Properties predicted by machine learning (not first-principles results).

| crystal | symmetry | case | method | result |
|---|---|---|---|---|
| magnesium zirconium arsenide MgZrAs2 | I41/amd | (112)-oriented surface | ML-r2SCAN+rVV10 | surface energy σ 0.93 J m-2 |
| amorphous Sb11Si7Se68S14 | - | - | an ML model of a learned potential | mass density (ρ) 3.96 g cm⁻³ |